Machine-learning estimates, not calculations

compound & functional & remark & result \\
\hline
film of Cu2SnTe3(010) (Imm2) on TiB(001) (Pnma) & ML-r²SCAN+rVV10 & - & work of separation per unit area 2.54 J/m^2 \\
film of Ti2Se(010) (Pnnm) on MoP2(010) (Cmc21) & ML-r²SCAN+rVV10 & - & work of separation per unit area 2.39 J/m^2 \\
Fm-3m Cu(100) on Fd-3m ScNi2(110) & ML-r²SCAN+rVV10 & - & work of separation per unit area 3.77 J/m^2 \\
Ir(001) on YF3(111) (β-YF3 structure) & ML-r²SCAN+rVV10 & this method failed a lab check: a work of adhesion's change between two substrates & interface separation energy 0.66 J/m^2 \\
film of SnF3(110) (Fm-3m) on HfPdSn(110) (F-43m) & ML-r²SCAN+rVV10 & - & work of separation per unit area 2.22 J/m^2 \\
film of LaMg(110) (Pm-3m) on RhTe(10-10) (P63/mmc) & ML-r²SCAN+rVV10 & - & work of separation per unit area 2.48 J/m^2 \\
film of Rh(100) (Fm-3m) on YP(100) (Fm-3m) & ML-r²SCAN+rVV10 & - & work of separation per unit area 3.23 J/m^2 \\
I4/mmm Li2CN2(100) on R-3m SrZrN2(10-14) & ML-r²SCAN+rVV10 & - & work of separation per unit area 0.67 J/m^2 \\